Estimated by a model fitted to DFT

## θ-aluminium oxide (No. 12), Ag atom occupying an Al lattice site complexed with a Hf atom occupying an Al lattice site (AgAl–HfAl)
ML-HSE06 results
binding energy (positive if they attract) (Fermi level at mid-gap): 1.23 eV

## InGaZnO<sub>4</sub> (IGZO) (No. 10), Si atom occupying a Ga lattice site complexed with an In monovacancy (SiGa–VIn), an ordered alloy
estimated HSE06 results
binding energy (positive if they attract) (Si_Ga(+1) + v_In(0) + h⁺ → Si_Ga–v_In(+2)): 0.29 eV

## zinc-blende silicon carbide, Bi atom occupying a C lattice site complexed with an interstitial O atom (Bi<sub>C</sub>–O<sub>i</sub>)
ML-estimated HSE06 results
remark: shallow levels aren't counted
transition level above valence band (+2/+1): 0.26 eV

## c-boron nitride, F atom occupying a N lattice site complexed with a Li atom occupying a B lattice site (FN–LiB)
estimated HSE06 results
remark: shallow levels aren't counted
transition level above valence band (+1/0): 0.73 eV

## m-hafnium dioxide, Cu atom occupying a Hf lattice site complexed with an interstitial Li atom (Cu<sub>Hf</sub>–Li<sub>i</sub>)
ML-HSE06 results
remark: shallow levels aren't counted
transition level above valence band (0/-1): 1.66 eV

## cubic Y2O3 (Ia-3), P on Y's site next to Si on O's site
ML-predicted HSE06 results
remark: shallow levels aren't counted
transition level below conduction band (-2/-4): 0.32 eV

## wurtzite aluminum nitride, Ge atom occupying an Al lattice site complexed with an interstitial Cl atom (Ge<sub>Al</sub>–Cl<sub>i</sub>)
ML-predicted HSE06 results
binding energy (positive if they attract) (Ge_Al(+1) + Cl_i(+1) → Ge_Al–Cl_i(+2)): -0.59 eV

## wurtzite zinc(II) oxide, C hopping between interstitial positions, q=0
ML-estimated r2SCAN results
migration barrier: 1.76 eV